Task: estimate the ML-r2SCAN+rVV10 result for the C10H11ClCuN4O (0 1 0) surface [P-1].
Answer: surface energy per unit area 0.14 J/m^2